compound & space group & method & result \\
\hline
CaMo2O7 (calcium molybdenum oxide) & P2_1, monoclinic & ML-DFT (r2SCAN) & ε_inf 2.73 \\
Sr4Zr3O10 (strontium zirconium oxide) & I4/mmm, tetragonal & ML-DFT (r2SCAN) & ε∞ (r2SCAN) 4.03 \\
K2Sr3NpZn8S14 & P-1, triclinic & ML-hybrid DFT (HSE06) & ε_inf 4.75 \\
Ra3Mo2O7 & Fmmm & ML-hybrid DFT (HSE06) & ε_inf 5.39 \\
Cs4RbK3H8 (cesium rubidium potassium hydride) & R-3m, rhombohedral & ML-hybrid DFT (HSE06) & ε_inf 2.74 \\
Na2CF6 & P6_3mc, hexagonal & ML-hybrid DFT (HSE06) & ε_inf 1.86 \\
Ho6MgGa2Co2O16 & P-1 & ML-DFT (r2SCAN) & ε_inf 4.89 \\
BaYAgTe2S & Cmcm, orthorhombic & ML-r2SCAN and r2SCAN+rVV10 & ε_inf 7.48 \\
BiMgFeSnO6 & Pc, monoclinic & ML-hybrid DFT (HSE06) & ε_inf 4.98 \\
RbCr(SO4)F & C2/c, monoclinic & ML-r2SCAN and HSE06 & ε_inf 2.43 \\
Cu2SbPt2Cl15 & R-3, rhombohedral & ML-r2SCAN and r2SCAN+rVV10 & ε_inf 5.82 \\
GdNbO3 (gadolinium niobium oxide) & P2_1, monoclinic & ML-DFT (r2SCAN) & ε_inf 7.27 \\